Learned estimates of DFT results for real and hypothetical materials (not calculations)

an ML model of a learned potential gives amorphous As45S55 a density of 3.08 g/cm³.
an ML model of a learned potential gives a-Ga19Ge59Te22 a density of 5.02 g/cm³.
an ML model of a learned potential predicts that a-Al0.64Si0.36OxNy (N/(N+O) = 0.37) has a density of 2.88 g/cm³.
an ML model of a learned potential gives amorphous Y38Si33Al29 oxide a density of 3.66 g/cm³.
an ML model of a learned potential predicts that a-As9Ge19Se72 has a density of 3.98 g/cm³.
an ML model of a learned potential gives a-Sc0.84Ta0.09Sr0.07O1.555 a density of 4.40 g/cm³.
an ML model of a learned potential gives a-La0.49Si0.4Sc0.11OxNy (N/(N+O) = 0.29) a density of 4.91 g/cm³.
an ML model of a learned potential predicts that amorphous As25Ge22Ga12Te41 has a density of 5.15 g/cm³.
an ML model of a learned potential predicts that a-Ge27Se46Te27 has a density of 4.46 g/cm³.
an ML model of a learned potential gives a-Al2O3-La2O3-SiO2-Ta2O5 (24.6 mol% SiO2, 22.8 mol% La2O3 and 7.9 mol% Ta2O5, balance Al2O3) a density of 4.45 g/cm³.
an ML model of a learned potential predicts that amorphous Ti62Se38 oxynitride with 11% N has a density of 4.15 g/cm³.
an ML model of a learned potential predicts that amorphous Al55Ge35Sr10 oxynitride with 8% N has a density of 3.44 g/cm³.
an ML model of a learned potential predicts that a-Ge29S36Se35 has a density of 3.17 g/cm³.
an ML model of a learned potential predicts that amorphous Si68Ta32 oxynitride with 36% N has a density of 4.41 g/cm³.
an ML model of a learned potential gives a-Al13As74Ge5Sb8 a density of 4.59 g/cm³.
an ML model of a learned potential gives a-Y0.49Sc0.38Ta0.13OxNy (N/(N+O) = 0.3) a density of 5.10 g/cm³.
an ML model of a learned potential gives a-Si0.39Y0.39Ta0.22OxNy (N/(N+O) = 0.29) a density of 5.17 g/cm³.
an ML model of a learned potential gives a-As44Se4Si9Te43 a density of 4.89 g/cm³.
an ML model of a learned potential predicts that a-Ge41S47Sb12 has a density of 3.84 g/cm³.
an ML model of a learned potential gives amorphous Si80Sc20 oxynitride with 28% N a density of 2.73 g/cm³.
an ML model of a learned potential gives amorphous Si53Mg28Sr19 oxide a density of 2.97 g/cm³.
an ML model of a learned potential gives a-MgO-Al2O3-SiO2 (18.8 mol% SiO2 and 17.6 mol% Al2O3, balance MgO) a density of 2.82 g/cm³.
an ML model of a learned potential gives a-Si0.66Zn0.22La0.12OxNy (N/(N+O) = 0.09) a density of 3.23 g/cm³.
an ML model of a learned potential gives amorphous As28S34Se38 a density of 3.52 g/cm³.